Estimates, from a fitted model

# ML-estimated average atomic volume [Å³/atom]; ML-estimated Debye temperature [K]
La2Au0.92Ag0.08P2O: 20.8, 275
CoPH6C2BrO4: 11.20, 307
RbSeV3O11: 14.28, 338
Al0.95Ga0.05H7C2SeO4 [P2_1/c]: 10.48, 321
RbPrTe2: 39.1, 170
CsK5V2Mo3O17: 16.92, 276
Ca3ZrRu2O9: 11.84, 483
Ho2BaSi4O12 [P-1]: 13.30, 441
EuPRh: 20.0, 255
RuPbIO2: 19.78, 182
Cs8SnSb4: 46.7, 107
LiIn3: 22.7, 166
CuBi0.75Pb0.25TeO: 20.1, 179
SrICl: 32.1, 182
Na2Mn2Be3F12: 11.93, 436
Sr3BiO9: 14.21, 331
ZrSe2O8: 13.39, 379
CuRe3Cl7: 23.1, 155
RbGaF4: 14.89, 334
Ce3Co29Cu10Sn4: 13.07, 353
SmErCl: 27.5, 203
Sr0.9Mg6Ni7Bi0.1: 16.25, 363
Ag2MgRhF7 [Imma]: 13.17, 278
ScSi2Ni2: 13.85, 459